Estimates, from a fitted model

Each compound, then its ML-estimated Young's modulus [gigapascals]
TaNbCr2S8 84
Ni2S 137
Ti0.5W0.5C 519
LiHoGe2 96
Nd3Rh2B2Sb3 115
Ga0.1La1.9Te2.566 65
ClO3 16.2
MgSi 96
cubic NiNbVTiZrGe5 (#225) 218
Co6SiSn4 192
TiC0.8265B0.0435 399
C11O0.1H8.9 12.5
Ti0.94W0.06C 470
KSrFe4O4 114
NbCuTeSe 82
Sb2IrS 124
Nb5HfC6 485
Ni0.8Cu0.2 202
Y4CuGe 77
Ag2S0.97Se0.03 28.5
Co2WB4 440
CaRu 75
TiB1.379W0.591 488
Ni3.04Al0.88Ta0.056W0.024 220
Ga5RuCe 146
NaS3 22.6
Tb2SnO5 164
LiTiAuN 166
Ta0.762B1.88Ge0.12 491
Hf0.98V0.02NiAs 188
Ca0.92Ni4As7.44Sn4.56 114
TiHf4NaN4 279